the β-Al1.25In0.25Ga0.5O3/β-Ga1.75Al0.25O3 heterojunction grown on β-Al0.5Ga1.5O3(001) was studied in an ML model of a dielectric-dependent hybrid with spin–orbit coupling (remark: this method failed a lab check), where its conduction band offset of β-Al0.25Ga1.75O3 with respect to β-Al1.25In0.25Ga0.5O3 equals -0.45 eV. Mg7Cd16ZnTe16S8 [Pm] was studied in ML-HSEsol, where its formation energy from the elements equals -0.78 eV atom⁻¹. The point defect Nb_Mo in WMoSe4 [Cmm2] was studied in ML-r²SCAN+rVV10 with HSE06 band edges (remark: further charges may be stable), where its (0/1−) thermodynamic transition level above the valence band edge equals 0.08 eV. The (100) face of Nb3V3Zn2C4 [P-4] was studied in ML-r²SCAN, where its meta-GGA (r2SCAN) adsorption energy for *H equals -1.03 eV. Within ML-r²SCAN with HSE06 band edges, the point defect Er_Sc in ScAl7N8 [Cm] (in the growth that favours it most) (remark: further charges may be stable) is found to have a midgap formation energy of 0.88 eV. Within ML-RPBE, the (01-15) face of Hf3Te2 [R-3m] is found to have a DFT-RPBE adsorption energy E_ads of N of -2.03 eV. Within ML-GW (G0W0@HSE06), Sc4Ti3O12 [P-1] is found to have a predicted band gap of 5.29 eV. P4/nmm LaOF(100) on Pm-3m LaAlO3(100), fit 3 was studied in ML-r²SCAN+rVV10 (remark: this method failed a lab check), where its work of separation per unit area equals 2.13 J/m2. Within ML-r²SCAN, BaMgSn2Te2O12 [P312] is found to have a compression modulus of 96 GPa. Within ML-r²SCAN+rVV10, RbVCl6 [C2/m] is found to have a mh* of 1.82 m_0. Within ML-r²SCAN+rVV10 with HSE06 band edges, Au(111) on an InSiTe3(0001) substrate (remark: this method failed a lab check) is found to have a barrier height ΦBn of 0.04 eV. A dilute Bi solute in Sn [I41/amd] was studied in ML-r²SCAN, where its solution energy referenced to the solute's elemental chemical potential equals 0.23 eV. Within ML-DD-RSH-CAM, the point defect V_Si in Ge7Si25 [P1] (remark: further charges may be stable) is found to have a (0/1−) thermodynamic transition level above the valence band edge of 0.61 eV. Within ML-r²SCAN, a-SiO2/(Zr,Ge)Ox/a-HfO2 (Zr:Ge = 75:25 in the interlayer) (remark: a learned potential made the glass; this method failed a lab check; the HfO2 is largely crystalline) is found to have a threshold voltage shift of -0.095 V. Within ML-HSE06 with spin–orbit coupling, the InP/Ga0.0625In0.9375As heterojunction grown on In0.375Al0.625Sb(001) (remark: this method failed a lab check) is found to have a valence band offset of InP with respect to In0.9375Ga0.0625As of -0.22 eV. YH3 [Fm-3m] was studied in ML-r²SCAN, where its compression modulus equals 95 GPa. Ba2Nd2Fe4O11 [Cmmm] (at 300 K) was studied in ML-r²SCAN+U, where its isotopically pure κph equals 3.4 W/(m K). Within ML-r²SCAN, LaZn2Sb2 [I4/mmm] is found to have a plasma frequency of 5.17 eV. Mn vacancy diffusion in MnMoO4 [P2/c] (ion charge: 2, path: the easiest) was studied in ML-r²SCAN on a learned potential's paths, where its migration energy equals 1.22 eV. Within ML-r²SCAN+rVV10, BaNbO3(100)/ThTe(111) (remark: this method failed a lab check) is found to have a work of separation per unit area of 2.37 J/m2. Sn3TeH2S5 [P1] was studied in ML-r²SCAN+rVV10, where its mh* equals 0.69 m_0. The (010) face of ScBTe3 [Cmc21] was studied in an ML model of the study of adsorption in HSE06+D4 (starting from r²SCAN's structures), where its ΔE_H* (HSE06+D4) equals 1.10 eV. Within ML-r²SCAN, the (031) surface of VIrP [Pnma] is found to have a work function φ of 4.54 eV. The (010) face of Cu2AsIn2S5 [Cm] was studied in an ML model of the study of adsorption in HSE06+D4 (starting from r²SCAN's structures), where its CO adsorption energy (HSE06+D4) equals -0.72 eV.